# Approximate values from a learned model for known or invented materials

| formula | symmetry | case | method | result |
|---|---|---|---|---|
| HgZrF$_6$ | Fm-3m, cubic | (1 0 0) facet, from the bulk band edges | ML-hybrid DFT (HSE06) | ionisation energy 10.56 eV |
| MnPtP$_8$ | P-1, triclinic | - | ML-DFT (r2SCAN) | predicted E$_g$ 0.00 eV |